Rough figures, taken from calculations and perturbed at random

1. monoclinic HfO2 (P21/c), Al on Hf's site next to Al on Hf's site: approximate HSE06 trap level E_t − E_v (2−/0) 2.56 eV
2. 4H-silicon carbide, defect pair of a substitutional Ga impurity at the Si site and a substitutional Mg impurity at the Si site: approximate HSE06 (remark: at or just beyond a band edge in HSE06) trap level E_t − E_v (0/1+) -0.08 eV
3. wurtzite GaN (P63mc), C on N's site next to P on N's site: approximate HSE06 (remark: the host may rearrange around C_N(+3)) binding energy E_b for C(N) (q = +3) + P(N) (q = 0) ⇌ (C(N)-P(N)) (q = +3) (positive = bound) 1.5 eV